Machine-learning estimates, not calculations

Zn on the Al site beside Si on the O site in θ-Al2O3 in C2/m was studied in estimated HSE06, where its binding energy (Fermi level at mid-gap) equals 0.56 eV. Within estimated HSE06, Y on the In sublattice as a nearest neighbour of a single C interstitial in bixbyite In2O3 is found to have a reaction energy gain for Y_In(0) + C_i(+1) → Y_In–C_i(+1) of 0.2 eV.